Rough figures, taken from calculations and perturbed at random

Q: What does approximate HSE06 give for Na migration by the vacancy mechanism in CaF2 in Fm-3m (fluorite-type, on Ca's site, paired with a vacancy of Ca, charge -3) (remark: The guest and the vacancy have formal charges of one sign, so they may repel, and be kept together only by the definition)?
A: The rate-limiting migration barrier (in all three dimensions) is 2.03 eV.

Task: estimate the approximate r2SCAN result for Hf migration by the vacancy mechanism in Al2O3 in C2/m (θ-phase, on Al's site, paired with a vacancy of Al, charge -2).
Answer: migration barrier (along [0 1 0]) 2.8 eV

Q: What does approximate HSE06 give for the first-neighbour pair formed by substitutional Cl on the O site and the O vacancy in baddeleyite (ZrO2)?
A: The transition level above valence band (+2/+1) is 4.1 eV.

Q: What does approximate HSE06 give for F on O's site next to interstitial H in MgO in Fm-3m?
A: The pair binding energy for a Fermi level at mid-gap is -0.21 eV.

Q: What does approximate HSE06 give for Cu migration by the interstitial mechanism in In2O3 in Ia-3 (bixbyite, charge +2, unpaired electrons: 1)?
A: The diffusion barrier (in all three dimensions) is 0.71 eV.

Q: What does approximate r2SCAN give for Ge_Ga–V_Ga pair carrying total charge -2 in GaN (wurtzite)?
A: The migration barrier (within the (0 0 1) plane) is 2.75 eV.

Task: estimate the approximate HSE06 result for a nearest-neighbor pair of Si in place of one Ge atom and Al substituting for Ge in quartz-type GeO2.
Answer: (0/-1) level measured from the valence band maximum 1.75 eV

Task: estimate the approximate HSE06 result for the F interstitial with Zr substituting for Hf as its nearest neighbour in monoclinic HfO2 in P21/c (remark: Zr_Hf–F_i(+1) can rearrange into a lower defect; Zr_Hf–F_i can rearrange into a lower defect; F_i(+1) can rearrange into a lower defect; F_i can rearrange into a lower defect).
Answer: binding energy at E_F = the host's own trapped hole's level 0.11 eV

Task: estimate the approximate HSE06 result for Li on Al's site next to Ti on Al's site in wurtzite AlN.
Answer: binding energy associated with Li_Al(0) + Ti_Al(+1) → Li_Al–Ti_Al(+1) 0.46 eV

Task: estimate the approximate r2SCAN result for mobile interstitial N in Ag (fcc).
Answer: energy barrier for diffusion (excluding formation) (in all three dimensions) 1.1 eV

Task: estimate the approximate HSE06 result for the nearest-neighbour configuration of the O_i defect and one Si atom in place of a host Ga atom in monoclinic Ga2O3.
Answer: pair binding energy (Si_Ga(+1) + O_i(0) → Si_Ga–O_i(+1)) 0.33 eV

Q: What does approximate HSE06 give for a nearest-neighbor pair of Te substituting for As and an In_Ga substitution in zinc-blende GaAs?
A: The binding energy (positive if they attract) (In_Ga(0) + Te_As(+1) → In_Ga–Te_As(+1)) is -0.05 eV.

Task: estimate the approximate HSE06 result for F on C's site next to a vacancy of C in 4H-SiC in P63mc.
Answer: +1/0 level below the conduction band minimum 0.74 eV

Task: estimate the approximate HSE06 result for C hopping via vacancies in Si3N4 in P63/m (β-phase, on N's site, paired with a vacancy of N, charge 0) (remark: In r2SCAN a form with the empty site further from the guest, or the host further rearranged, lies up to 0.4 eV below the lowest compact form; The program warned of excitonic_instability at the lowest form or on the highest hop, so an electronic state may not be the lowest; At the highest saddle the closed shell isn't the lowest electronic state).
Answer: migration barrier (at least along [0 0 1]) 4.91 eV

Q: What does approximate HSE06 give for substitutional Mg on the C site paired with the Sn-on-C substitution at nearest-neighbour distance in C in Fd-3m?
A: The binding energy (attraction positive) for Mg_C(+1) + Sn_C(0) → Mg_C–Sn_C(+1) is 4.85 eV.

Task: estimate the approximate HSE06 result for the P_Si-V_Si pair in zinc-blende SiGe in F-43m (an ordered alloy) (remark: P_Si–v_Si(-2) can rearrange into a lower defect; P_Si–v_Si(-3) can rearrange into a lower defect; P_Si–v_Si can rearrange into a lower defect).
Answer: location of ε(-2/-3) above the valence band edge 1.23 eV

Task: estimate the approximate HSE06 result for substitutional S on the Si site as a nearest neighbour of one Cl atom in an interstitial position in silicon.
Answer: complex binding energy with E_F at mid-gap 1.56 eV